Rough figures, taken from calculations and perturbed at random.

In the case of Al on Zn's site next to a vacancy of Zn in zinc-blende ZnSe (F-43m), the pair binding energy (positive = bound) for (Al_Zn–V_Zn) (q = 0) from Al_Zn (q = +1) + V_Zn (q = -1) from approximate HSE06 is 0.4 eV.
For reference, the approximate HSE06 pair binding energy (positive = bound) for (Sc_Mg–Ti_Mg) (q = +3) from Sc_Mg (q = +1) + Ti_Mg (q = +2) for a scandium-for-magnesium substitution neighboring a titanium-for-magnesium substitution in B1 MgO is -0.69 eV.
We report the approximate HSE06 pair binding energy (positive = bound) for (V_O–H_i) (q = +3) from V_O (q = +2) + H_i (q = +1) for an oxygen-site vacancy neighboring an interstitial hydrogen atom in monoclinic ZrO2 (P21/c, No. 14) as 0.02 eV.
Result for a silver-for-zinc substitution neighboring an indium-for-zinc substitution in zincite (ZnO), approximate HSE06 level, pair binding energy (positive = bound) for Fermi energy at the valence band edge: -0.36 eV.
For the pair binding energy (positive = bound) for (Ca_Al–Li_Al) (q = -2) from Ca_Al (q = -1) + Li_Al (q = -1) of a calcium-for-aluminum substitution neighboring a lithium-for-aluminum substitution in 2H-AlN, approximate HSE06 yields about -0.31 eV.
Going by approximate r²SCAN, the pair binding energy (positive = bound) for (Ge_Si–Se_Si) (q = +2) from Ge_Si (q = 0) + Se_Si (q = +2) for substitutional germanium neighboring substitutional selenium in c-Si should be -0.23 eV.
Here the pair binding energy (positive = bound) for Fermi energy at the valence band edge for a sulfur-for-arsenic substitution neighboring a selenium-for-arsenic substitution in zinc blende GaAs is given by approximate HSE06 as -0.22 eV.
In the approximate r²SCAN description of a magnesium-for-aluminum substitution neighboring a nitrogen-for-oxygen substitution in sapphire (Al2O3), the pair binding energy (positive = bound) for (Mg_Al–N_O) (q = +2) from Mg_Al (q = -1) + N_O (q = +3) is 1.8 eV.
At the approximate HSE06 level, the pair binding energy (positive = bound) for Fermi energy at mid-gap for a molybdenum-for-tungsten substitution neighboring an oxygen-for-selenium substitution in 2H-WSe2 is about -0.05 eV.
For a zirconium-for-hafnium substitution neighboring the oxygen self-interstitial in ferroelectric orthorhombic HfO2 (remark: the host may rearrange around Zr_Hf–O_i(+2); the host may rearrange around O_i(+2)), the pair binding energy (positive = bound) for (Zr_Hf–O_i) (q = +2) from Zr_Hf (q = 0) + O_i (q = +2) at the approximate r²SCAN level of theory is -0.27 eV.
Note on a carbon-for-oxygen substitution neighboring a tungsten-for-hafnium substitution in monoclinic ordered Hf0.5Zr0.5O2 (Pc, No. 7, long-range-ordered alloy): pair binding energy (positive = bound) for (C_O–W_Hf) (q = 0) from C_O (q = -2) + W_Hf (q = +2) with approximate HSE06 is 3.2 eV.
In the approximate PBE0 description of a silicon-for-germanium substitution neighboring a silicon-for-germanium substitution in α-quartz GeO2, the pair binding energy (positive = bound) for (Si_Ge–Si_Ge) (q = 0) from Si_Ge (q = 0) + Si_Ge (q = 0) is 0.2 eV.
Based on approximate r²SCAN, the pair binding energy (positive = bound) for (O_P–S_P) (q = +2) from O_P (q = +1) + S_P (q = +1) for an oxygen-for-phosphorus substitution neighboring a sulfur-for-phosphorus substitution in zinc blende GaP (F-43m, No. 216) is estimated at about -0.3 eV.
Next is a boron-for-gallium substitution neighboring a gallium-site vacancy in zinc blende GaAs (F-43m, No. 216) (remark: B_Ga–v_Ga can rearrange into a lower defect; v_Ga can rearrange into a lower defect), where approximate HSE06 puts the pair binding energy (positive = bound) for (B_Ga–V_Ga) (q = -3) from B_Ga (q = 0) + V_Ga (q = -3) at about 0.11 eV.
Result for B on Si's site next to P on Si's site in diamond cubic Si (Fd-3m), approximate r²SCAN level, pair binding energy (positive = bound) for (B_Si–P_Si) (q = 0) from B_Si (q = -1) + P_Si (q = +1): about 0.12 eV.
The table lists the approximate PBE0 pair binding energy (positive = bound) for (La_Al–Mg_Al) (q = +1) from La_Al (q = +1) + Mg_Al (q = 0) for a lanthanum-for-aluminum substitution neighboring a magnesium-for-aluminum substitution in sapphire (Al2O3) (remark: the host may rearrange around La_Al–Mg_Al(+1)) as 0.6 eV.
